Os/InAlP2(001) Schottky contact
functional: ML-DFT (r2SCAN)
interfacial energy γ: 1.63 J m⁻²

YSi/O-terminated diamond(100) Schottky contact
functional: ML-DFT (r2SCAN)
interfacial energy γ: -4.55 J m⁻²

Hf5Sn3 on InAs(110)
functional: ML-DFT (r2SCAN)
interfacial energy γ: -0.07 J m⁻²

YNi/SiGe(100) Schottky contact
functional: ML-DFT (r2SCAN)
interfacial energy γ: -1.05 J m⁻²

PdGa5/InAs(100) Schottky contact
functional: ML-DFT (r2SCAN)
interfacial energy γ: 0.41 J m⁻²

YGe/BeTe(001) Schottky contact
functional: ML-DFT (r2SCAN)
interfacial energy γ: -0.31 J m⁻²

Ni on 4H-SiC(0001)
functional: ML-DFT (r2SCAN)
interfacial energy γ: 0.98 J m⁻²

ScB2 on GaN(0001)
functional: ML-DFT (r2SCAN)
interfacial energy γ: -0.51 J m⁻²

ScCo/4H-SiC(0001) Schottky contact
functional: ML-DFT (r2SCAN)
interfacial energy γ: 1.52 J m⁻²

TaNi2/GaAs(110) Schottky contact
functional: ML-DFT (r2SCAN)
interfacial energy γ: 1.07 J m⁻²

La/β-Ga2O3(010) Schottky contact
functional: ML-DFT (r2SCAN)
interfacial energy γ: -5.18 J m⁻²

Rh on O-terminated diamond(110)
functional: ML-DFT (r2SCAN)
interfacial energy γ: 2.70 J m⁻²

RuSb/Ge(100) Schottky contact
functional: ML-DFT (r2SCAN)
interfacial energy γ: 0.55 J m⁻²

Mg2Cu on CdSe(10-10)
functional: ML-DFT (r2SCAN)
interfacial energy γ: -0.56 J m⁻²

Rh2Sb/BeTe(110) Schottky contact
functional: ML-DFT (r2SCAN)
interfacial energy γ: 0.67 J m⁻²

WP2 on O-terminated diamond(001)
functional: ML-DFT (r2SCAN)
interfacial energy γ: -0.79 J m⁻²